These calculated values have been blurred a little, so none is exact.

[approximate hybrid DFT (HSE06)] The three-dimensional migration energy for interstitial gallium (Ga$_\text{i}$) diffusion in cubic magnesium oxide (Fm$\bar{3}$m, #225, rock-salt, charge state +1) is about 1.55 eV.
Our approximate hybrid DFT (HSE06) estimate of the three-dimensional migration energy for diffusion of zinc-site lithium via zinc vacancies in cubic zinc telluride (F$\bar{4}$3m, #216, zinc-blende, charge state -3) (remark: The guest and the vacancy have formal charges of one sign, so they may repel, and be kept together only by the definition) is 1.5 eV.
Approximate hybrid DFT (HSE06) predicts the E$_m$ along [0 1 0] for interstitial palladium (Pd$_\text{i}$) diffusion in orthorhombic yttrium fluoride (Pnma, #62, orthorhombic, charge state +2, unpaired electrons: 2) (remark: If the spin changes on the way, to 0 unpaired electrons, the barrier in HSE06 could be as low as 1.63 eV) to be about 2.06 eV.
For diffusion of yttrium-site hafnium via yttrium vacancies in cubic yttrium oxide (Ia$\bar{3}$, #206, bixbyite, charge state -2), we find the approximate DFT (r2SCAN) three-dimensional migration energy to be about 3.68 eV.
Method: approximate hybrid DFT (HSE06); property: three-dimensional migration energy; structure: interstitial vanadium diffusion in rhombohedral lithium tantalate (R3c, #161, rhombohedral, charge state +2, unpaired electrons: 3); value: 2.48 eV.
At the approximate DFT (r2SCAN) level, the E$_m$ along [0 0 1] for W migration by the interstitial mechanism in HfSiO4 (I41/amd, zircon-type, charge +2, unpaired electrons: 2) is about 1.2 eV.
Within approximate DFT (r2SCAN), the ΔE$_m$ for migration in the (0 0 1) plane for Br migration by the interstitial mechanism in GaN (P63mc, wurtzite, charge +1) (remark: In r2SCAN a form with the displaced host atom further from the guest, or the host further rearranged, lies up to 0.2 eV below the lowest compact form) comes to 1.3 eV.
The approximate hybrid DFT (HSE06) value of the three-dimensional migration energy for interstitial magnesium (Mg$_\text{i}$) diffusion in rhombohedral lanthanum aluminate (R$\bar{3}$c, #167, rhombohedral, charge state +2) (remark: 2 of the search's elastic bands or relaxations gave no result, which could hide a lower path) is 0.46 eV.
For a system consisting of interstitial nickel (Ni$_\text{i}$) diffusion in orthorhombic disilicon dinitride oxide (Cmc2$_1$, #36, orthorhombic, charge state 0), the approximate DFT (r2SCAN) E$_m$ along [0 0 1] is 0.3 eV.
The approximate hybrid DFT (HSE06) functional places the E$_m$ along [1 0 0] for interstitial indium (In$_\text{i}$) diffusion in monoclinic HZO (Pc, #7, ordered ferroelectric, charge state +1) at about 1.88 eV.
